Neural-network predictions for materials that may not exist.

When PaNiO₄ in I4₁md is calculated with ML-r²SCAN+U, the effective hole mass is 1.45 m_e.

When a tellurium vacancy defect in Al₅Sb₃Te₃ in Cm is calculated with ML-DD-RSH-CAM (remark: further charges may be stable), the acceptor level (0/1-) above Ev is 1.14 eV.

When CaCu₂Te₂ in R3̄m (at 300 K) is calculated with ML-r²SCAN+rVV10, the κ_lat without phonon-isotope scattering is 1.69 W m-1 K-1.

When AgInSe₂(110) with a Dy₂O₂Te(102) overlayer is calculated with ML-r²SCAN+rVV10 with HSE06 band edges (remark: 4f levels left out), the valence-band offset (Dy₂O₂Te minus AgInSe₂) is 0.40 eV.

We ran ML-r²SCAN+rVV10 on BaPdBr₄ in Pbcn and found that its formation energy is -1.44 eV/atom.

When Bi₅Au₃ in P4/mmm is calculated with ML-r2SCAN, the bulk modulus is 67 GPa.

We ran ML-r2SCAN on the (112) surface plane of NbWSi in Pnma and found that its work function Φ is 4.44 eV.

We ran ML-BEEF-vdW, on RPBE's structures on the (010) surface plane of CuAlS₄ in P2₁/c and found that its adsorption energy ΔE_O calculated with the BEEF-vdW functional is 1.37 eV.

We ran ML-r2SCAN on CaAl₂(P₂O₇)₂ in P1̄ (at 300 K) and found that its κ_lat without phonon-isotope scattering is 4.1 W m-1 K-1.

When La₃PtBi in Cmcm is calculated with ML-r²SCAN+rVV10, the bulk modulus is 53 GPa.

When Rb4RhIr3S8 in R-3m is calculated with ML-r2SCAN, the effective hole mass is 1.49 m_e.

We ran ML-HSE06 on Rb₃V₂H₆Cl₁₇ in Pmmn and found that its high-frequency dielectric constant is 2.90.